Estimated by a model fitted to DFT

| Compound | Theory | Remark | Result |
|---|---|---|---|
| rhombohedral RbLuO2(0001) grown on tetragonal AgAlSe2(110) | ML-predicted r2SCAN+rVV10 | - | work of separation per unit area 0.27 J/m2 |
| orthorhombic CoGe2(110) grown on hexagonal SrTa4O11(10-12) | ML-predicted r2SCAN+rVV10 | this method failed a lab check: work of separation | work of separation per unit area 1.3 J/m2 |
| Fm-3m Pd(100) on P21/m In6S7(001) | ML-predicted r2SCAN+rVV10 | this method failed a lab check: work of separation | work of separation per unit area 1.96 J/m2 |
| Fm-3m Au(111) on P21/m In6S7(100) | ML-predicted r2SCAN+rVV10 | this method failed a lab check: work of separation | work of separation per unit area 1.06 J/m2 |
| Pm-3m Ti3AlC(100) on Fm-3m ScS(100) | ML-predicted r2SCAN+rVV10 | - | work of separation per unit area 1.88 J/m2 |
| hexagonal NaO(10-10) grown on chalcopyrite CuAlTe2(110) | ML-predicted r2SCAN+rVV10 | - | work of separation per unit area 1.24 J/m2 |
| tetragonal PaAs2(001) grown on stannite Cu2CdSnTe4(001) | ML-predicted r2SCAN+rVV10 | this method failed a lab check: work of separation | work of separation per unit area 0.66 J/m2 |
| P63/mmc NbSe2(0001) on R-3 CaSnF6(01-12) | ML-predicted r2SCAN+rVV10 | this method failed a lab check: work of separation | work of separation per unit area 0.14 J/m2 |
| tetragonal ZrH2(112) grown on tetragonal MoO2(001) | ML-predicted r2SCAN+rVV10 | - | work of separation per unit area 3.01 J/m2 |
| cubic NiMnSb(110) grown on orthorhombic PtGe2(110) | ML-predicted r2SCAN+rVV10 | - | work of separation per unit area 1.96 J/m2 |
| Fm-3m Fe3Si(111) on Fm-3m GeTe(110) | ML-predicted r2SCAN+rVV10 | this method failed a lab check: work of separation | work of separation per unit area 1.93 J/m2 |
| Fm-3m ScB12(100) on Pm-3m PrCd(110) | ML-predicted r2SCAN+rVV10 | - | work of separation per unit area 2.8 J/m2 |
| P63/mmc ZrNi3(10-11) on P21/m MoTe2(001) | ML-predicted r2SCAN+rVV10 | - | work of separation per unit area 1.99 J/m2 |
| rhombohedral Ni3Se2(01-12) grown on tetragonal V3B2(110) | ML-predicted r2SCAN+rVV10 | - | work of separation per unit area 3.94 J/m2 |
| Cd(0001)/rutile-structured SiO2(110) stack | ML-predicted r2SCAN+rVV10 | this method failed a lab check: a work of adhesion's change between two substrates | interface separation energy 0.55 J/m2 |
| β-Ag2MoO4(110) grown on rhombohedral LaAlO3(11-20) | ML-predicted r2SCAN+rVV10 | - | work of separation per unit area 1.23 J/m2 |
| trigonal Cs2PtC2(10-10) grown on SiO2(101) [P4_12_12] | ML-predicted r2SCAN+rVV10 | - | work of separation per unit area 0.98 J/m2 |
| tetragonal ZrH2(101) grown on C15 NdMg2(110) | ML-predicted r2SCAN+rVV10 | - | work of separation per unit area 1.71 J/m2 |
| tetragonal MoSi2(110) grown on rhombohedral NaRhO2(0001) | ML-predicted r2SCAN+rVV10 | this method failed a lab check: work of separation | work of separation per unit area 0.91 J/m2 |
| tetragonal Ta2Ni(211) grown on tetragonal Nb5Te4(100) | ML-predicted r2SCAN+rVV10 | - | work of separation per unit area 1.94 J/m2 |
| hexagonal Hf(10-11) grown on hexagonal MoN(10-10) | ML-predicted r2SCAN+rVV10 | - | work of separation per unit area 4.62 J/m2 |
| rhombohedral Ba2BiSbO6(11-20) grown on cubic CsAu(110) | ML-predicted r2SCAN+rVV10 | - | work of separation per unit area 0.46 J/m2 |
| Im-3m W(110) on P63/mcm Sc5Si3(0001) | ML-predicted r2SCAN+rVV10 | - | work of separation per unit area 4.06 J/m2 |
| Pd(001) on ReO3(110) (rhenium trioxide structure) | ML-predicted r2SCAN+rVV10 | this method has passed no lab check, and failed one on pairs that react | interface separation energy 0.9 J/m2 |